Estimates, from a fitted model

# ML-estimated bulk modulus B [GPa]; ML-estimated Debye temperature [kelvins]; ML-estimated formation enthalpy [eV per atom]
Rb2CuC2O6: 30.8 260 -1.67
Ag2FeAl: 111 270 0.02
Ru3Zn: 234 393 0.02
Ga5Ir6C2 (space group P-62m): 216 252 -0.26
KCl0.1Br0.9: 15.7 174 -2.06
DyYb2KS5: 57 251 -2.16
LuGe3: 84 290 -0.48
TaGePd2: 180 184 -0.47
ScSNi2Al2: 125 440 -0.93
Sn5Pr2Ca2O15: 170 491 -2.63
Nb3O2: 241 479 -1.75
IrLi2Cs2O4: 42.5 229 -1.60
Nb0.9V0.1N0.927: 301 531 -1.15
Yb3Na2CsSb4: 30.5 152 -0.88
Zr0.05Sc0.95: 57 340 -0.13
K4Dy2TeO8: 78 376 -2.50
TiCr2O8: 44.0 384 -2.03
Hf0.25Zr0.75B1.97: 239 837 -1.08
MoWSi0.06C1.94 (space group P-6m2): 380 687 -0.21
Ir0.7Os0.3: 371 434 -0.02
Ga0.7Al0.3Se (space group P-6m2): 31.3 214 -0.95
NaGaS2: 36.0 265 -1.18
Zn0.7104Co0.0296Fe0.18Mg0.08Al2O4: 212 749 -3.05
Mg0.2Ni0.8Te2: 70 239 -0.31